Estimates, from a fitted model

For each compound: ML-estimated band gap [eV]; ML-estimated Debye temperature Θ_D [K]; ML-estimated volume per atom V₀ [Å³]
Nb₂Sr₃TeO₉ (P3̄c1, #165): 2.99 383 14.2
CuCdAlSe3 (Cm): 2.10 229 23
B₄GdIn₃O₁₂: 4.99 477 10.9
Cd₅BeTe₄S₂: 1.77 185 28
NiGa₂Se₄ (P3̄m1, #164): 1.17 213 22
Y3.6GaBi0.4SbS9: 1.88 287 22
CuTbSeO: 2.51 276 16.6
Cu₀.₆₄₅Ga₀.₅₂₂₈Sn₀.₀₉₂₂Ge₀.₃₈S₂ (I4̄2d, #122): 2.16 319 20
AgLaSe₂: 1.74 215 26
MnO₀.₂S₁.₈: 1.84 348 18.6
Sn0.1Hf0.9Te2: 0.29 169 30
Y₃PS₃: 1.85 344 23
AgZnAsSe₄: 1.53 198 24
AuMn₃ICl₂F₁₈: 2.21 194 15.6
Si0.9Sn0.1: 0.88 500 21
Cd₀.₀₁Ga₀.₉₉Sb₀.₉₉S₀.₀₁: 0.69 264 29
KCe(CuS2)2: 1.37 270 22
BaH₀.₁I₀.₉F: 5.38 184 28
Ge0.93Sn0.07O2: 4.46 528 11.2
PrAl₀.₇Sc₀.₃O₃ (Pnma, #62): 5.66 549 11.7
InDy₃S₆: 2.07 274 22
Sn₃CuLi₂S₈: 1.24 296 20
Ca2ScTa0.9Sb0.1O6 (P21/c): 4.25 548 12.2
TbAlB₂O₆ (R3̄, #148): 7.03 659 9.7
Fe₂CdS₃: 0.99 253 20
LaY15Se24: 1.84 251 26
Y0.5Al0.5N: 3.69 549 13.0
HgIn₀.₀₅Ga₃.₉₅Sb₄Te: 0.47 221 29
Lu₇RbO₁₁: 5.42 367 14.4
HgRb₂S₂: 3.05 142 34
AlZn₂AgSe₄: 2.37 242 23
I2STeO4: 2.47 169 22